Values estimated by a neural network for materials that may not exist:

AlCdScSe5Zn (R3m), (11-20) slab by ML-r2SCAN+rVV10 → ionization potential 5.69 eV
Cd2FeMg2Te5 (I-4m2), (100) slab by ML-r2SCAN+rVV10 → ionization potential 5.19 eV
Al6Ca3O12SSr (Cm), (201) slab by ML-r²SCAN → ionization potential 4.78 eV
CsGd(CO3)2 (R-3), (0001) surface by ML-r²SCAN → ionization potential 4.50 eV
Ba4Sb2Te (Pnma), (211) surface by ML-r2SCAN+rVV10 → ionization potential 3.00 eV
CdZnInSbTe2 (Pmn21), (010) surface by ML-r2SCAN+rVV10 → ionization potential 4.99 eV
KBaInWO6 (P4/nmm), (001) surface by ML-r²SCAN → ionization potential 4.43 eV
MnO9Sr3Ti2 (P-3m1), (0001) slab by ML-r²SCAN → ionization potential 4.89 eV
Mg3Mn2N4 (P4_2/n), (201) slab by ML-r²SCAN → ionization potential 3.62 eV
Ba2MoO6Zn (P2_1/c), (010) slab by ML-r²SCAN → ionization potential 5.79 eV
Ca3Mg8O15Zn4 (P-42m), (211) slab by ML-r²SCAN → ionization potential 4.59 eV
BrMg2Sb (Fd-3m), (100) slab by ML-r2SCAN+rVV10 → ionization potential 4.77 eV